Estimates for ideal, clean interfaces

When a rhombohedral MgTiO3(01-12)/orthorhombic PtO2(010) stack is calculated with estimated r2SCAN+rVV10, the work of separation is 1.09 J/m².
We ran estimated r2SCAN+rVV10 on P3121 GeO2(10-11) on P42/mnm NiF2(100) and found that its work of separation is 1.18 J/m².
When a C15 HfMo2(100)/tetragonal NbAs(001) stack is calculated with estimated r2SCAN+rVV10, the work of separation is 4.74 J/m².
We ran estimated r2SCAN+rVV10 on a fcc Co(110)/orthorhombic GeF2(101) stack (remark: this method failed a lab check: work of separation) and found that its work of separation is 1.51 J/m².
When P-6m2 ZrTe(11-20) on P41212 Ti5Si4(100) is calculated with estimated r2SCAN+rVV10, the work of separation is 2.28 J/m².
When a cubic Lu2O3(100)/cubic MgTe2(100) stack is calculated with estimated r2SCAN+rVV10, the work of separation is 1.21 J/m².
When a hexagonal Co(0001)/rock-salt ThSe(100) stack is calculated with estimated r2SCAN+rVV10, the work of separation is 2.71 J/m².
We ran estimated r2SCAN+rVV10 on a cubic CeO2(111)/hexagonal SrAgP(0001) stack and found that its work of separation is 0.98 J/m².
We ran estimated r2SCAN+rVV10 on a tetragonal SrGa4(103)/orthorhombic VB(111) stack and found that its work of separation is 2.43 J/m².
We ran estimated r2SCAN+rVV10 on Fm-3m Li3Sb(111) on I4/mmm Pr2O2Te(101) and found that its work of separation is 0.92 J/m².
When a hexagonal Ti(10-11)/cubic GeTe(100) stack is calculated with estimated r2SCAN+rVV10 (remark: this method failed a lab check: work of separation), the work of separation is 2.87 J/m².
We ran estimated r2SCAN+rVV10 on a rhombohedral Sr2NBr(10-14)/chalcopyrite CuAlTe2(110) stack and found that its work of separation is 0.8 J/m².
When a cubic Nb3Sn(100)/cubic PbTe(100) stack is calculated with estimated r2SCAN+rVV10 (remark: this method failed a lab check: work of separation), the work of separation is 1.72 J/m².
When a tetragonal TiGa3(101)/AuCu3-type TmIn3(110) stack is calculated with estimated r2SCAN+rVV10, the work of separation is 2.22 J/m².
We ran estimated r2SCAN+rVV10 on a monoclinic ZrTe3(001)/tetragonal Th2N2Te(103) stack (remark: this method failed a lab check: work of separation) and found that its work of separation is 0.56 J/m².
When a monoclinic MoO2(010)/rock-salt TbAs(100) stack is calculated with estimated r2SCAN+rVV10, the work of separation is 1.23 J/m².
We ran estimated r2SCAN+rVV10 on a tetragonal Hf3Si2(111)/cubic KBr(110) stack (remark: this method failed a lab check: work of separation) and found that its work of separation is 0.6 J/m².
When a cubic CeO2(110)/tetragonal AgAuF4(110) stack is calculated with estimated r2SCAN+rVV10, the work of separation is 1.14 J/m².
We ran estimated r2SCAN+rVV10 on WSi2(110) (molybdenum disilicide structure) with a CoAl(110) overlayer (remark: this method has passed no lab check, and failed one on pairs that react) and found that its work of separation is 4.11 J/m².
We ran estimated r2SCAN+rVV10 on a γ′-Cu3Al(100)/tetragonal W5Si3(110) stack and found that its work of separation is 3.6 J/m².
When a hexagonal TaSi2(10-11)/rhombohedral Sr2NI(0001) stack is calculated with estimated r2SCAN+rVV10 (remark: this method failed a lab check: work of separation), the work of separation is 0.23 J/m².
When a rhombohedral Ga2O3(01-12)/tetragonal SrCu2O2(100) stack is calculated with estimated r2SCAN+rVV10, the work of separation is 1.81 J/m².
We ran estimated r2SCAN+rVV10 on Fm-3m Rh(110) on F-43m GaAs(111)B (remark: this method failed a lab check: work of separation) and found that its work of separation is 3.42 J/m².
We ran estimated r2SCAN+rVV10 on an orthorhombic CuSbS2(001)/orthorhombic SiSe2(110) stack and found that its work of separation is 0.22 J/m².
We ran estimated r2SCAN+rVV10 on a cubic Rb3AuO(110)/monoclinic NdS2(100) stack and found that its work of separation is 0.51 J/m².
We ran estimated r2SCAN+rVV10 on a monoclinic NbSb2(20-1)/cubic RuAl(111) stack and found that its work of separation is 3.14 J/m².
We ran estimated r2SCAN+rVV10 on a cubic Ir(100)/antifluorite Ir2P(110) stack and found that its work of separation is 4.96 J/m².
When a hexagonal Ta2GaC(0001)/cubic HoTl(110) stack is calculated with estimated r2SCAN+rVV10, the work of separation is 3.25 J/m².
When Pm-3m RuAl(110) on Pm-3n Nb3Pt(110) is calculated with estimated r2SCAN+rVV10, the work of separation is 4.71 J/m².
We ran estimated r2SCAN+rVV10 on P6422 TaSi2(10-10) on Fm-3m YP(100) and found that its work of separation is 2.03 J/m².
We ran estimated r2SCAN+rVV10 on a tetragonal K2MgH4(001)/hexagonal Al5C3N(0001) stack and found that its work of separation is 0.35 J/m².
We ran estimated r2SCAN+rVV10 on a rock-salt NdSb(100)/tetragonal YSi2(001) stack and found that its work of separation is 1.15 J/m².